Properties predicted by machine learning for materials that may not exist (not simulated directly).

Formula	Theory	Remark	Electron barrier [eV]
amorphous Hf2Al2O7/4H-SiC	ML-r2SCAN with hybrid band edges	a learned potential made the glass; this method failed a lab check	1.10
amorphous BLaSe3/GaN	ML-r2SCAN with hybrid band edges	a learned potential made the glass; this method failed a lab check	1.40
amorphous SixZr1−xO2 (x = 0.7)/InAs	ML-r2SCAN with hybrid band edges	a learned potential made the glass; this method failed a lab check	4.40
amorphous DyLuO3/Si	ML-r2SCAN with hybrid band edges	a learned potential made the glass; this method failed a lab check; 4f levels left out	1.61
amorphous Al0.6Y0.4O0.91N0.39/single-layer MoS2	ML-r2SCAN with hybrid band edges	a learned potential made the glass; this method failed a lab check	2.61
amorphous GaBO3/GaN	ML-r2SCAN with hybrid band edges	a learned potential made the glass; this method failed a lab check	2.04
amorphous Er0.7Hf0.3O1.41N0.16/GaN	ML-r2SCAN with hybrid band edges	a learned potential made the glass; this method failed a lab check; 4f levels left out	1.48
amorphous Y0.7Al0.3O1.09N0.27 on 4H-SiC	ML-r2SCAN with hybrid band edges	a learned potential made the glass; this method failed a lab check	0.21
amorphous ErNbO4 on GaP	ML-r2SCAN with hybrid band edges	a learned potential made the glass; this method failed a lab check; 4f levels left out	0.56
amorphous Ga2O3/single-layer MoSe2	ML-r2SCAN with hybrid band edges	a learned potential made the glass; this method failed a lab check	-0.31
amorphous Hf0.9Ba0.1O1.63N0.18/Si	ML-r2SCAN with hybrid band edges	a learned potential made the glass; this method failed a lab check	1.47
amorphous Si0.6Al0.4O0.72N0.72 on monolayer MoTe2	ML-r2SCAN with hybrid band edges	a learned potential made the glass; this method failed a lab check	1.61
amorphous Nb0.8Si0.2O1.75N0.44 on monolayer WSe2	ML-r2SCAN with hybrid band edges	a learned potential made the glass; this method failed a lab check	-0.48
amorphous AlN/4H-SiC	ML-r2SCAN with hybrid band edges	a learned potential made the glass; this method failed a lab check	0.23
amorphous Dy0.7Hf0.3O1.2N0.3/single-layer MoS2	ML-r2SCAN with hybrid band edges	a learned potential made the glass; this method failed a lab check; 4f levels left out	2.89
amorphous GaAlO3 on Si	ML-r2SCAN with hybrid band edges	a learned potential made the glass; this method failed a lab check	0.21
amorphous Ge0.8B0.2O1.9 on GaN	ML-r2SCAN with hybrid band edges	a learned potential made the glass; this method failed a lab check	1.41
amorphous Sr0.5Ta0.5O1.5N0.17 on GaN	ML-r2SCAN with hybrid band edges	a learned potential made the glass; this method failed a lab check	1.76
amorphous Pr0.6Si0.4O1.46N0.16 on 4H-SiC	ML-r2SCAN with hybrid band edges	a learned potential made the glass; this method failed a lab check; 4f levels left out	1.24
amorphous Si0.7Zr0.3O2 on InP	ML-r2SCAN with hybrid band edges	a learned potential made the glass; this method failed a lab check	3.67
amorphous Al0.7Ho0.3O1.5 on 4H-SiC	ML-r2SCAN with hybrid band edges	a learned potential made the glass; this method failed a lab check; 4f levels left out	0.84
amorphous Al0.8Ti0.2O1.6/4H-SiC	ML-r2SCAN with hybrid band edges	a learned potential made the glass; this method failed a lab check	0.50
amorphous Al0.8B0.2O1.5 on GaP	ML-r2SCAN with hybrid band edges	a learned potential made the glass; this method failed a lab check	2.16
amorphous TixHf1−xO2 (x = 0.8)/GaN	ML-r2SCAN with hybrid band edges	a learned potential made the glass; this method failed a lab check	0.73
amorphous ZrxTi1−xO2 (x = 0.9)/4H-SiC	ML-r2SCAN with hybrid band edges	a learned potential made the glass; this method failed a lab check	0.15
amorphous Lu0.9Zr0.1O1.55/GaN	ML-r2SCAN with hybrid band edges	a learned potential made the glass; this method failed a lab check	1.38
amorphous Hf0.7Y0.3O1.85/InP	ML-r2SCAN with hybrid band edges	a learned potential made the glass; this method failed a lab check	2.62
amorphous Sm0.6Ta0.4O1.9/GaN	ML-r2SCAN with hybrid band edges	a learned potential made the glass; this method failed a lab check; 4f levels left out	1.63
amorphous ScYO3 on monolayer WSe2	ML-r2SCAN with hybrid band edges	a learned potential made the glass; this method failed a lab check	2.57
amorphous Nd0.9In0.1O1.5/single-layer WS2	ML-r2SCAN with hybrid band edges	a learned potential made the glass; this method failed a lab check; 4f levels left out	2.87
amorphous Hf0.7Ti0.3O1.45N0.36 on GaN	ML-r2SCAN with hybrid band edges	a learned potential made the glass; this method failed a lab check	0.80
amorphous Ge0.9La0.1O1.95/4H-SiC	ML-r2SCAN with hybrid band edges	a learned potential made the glass; this method failed a lab check	0.09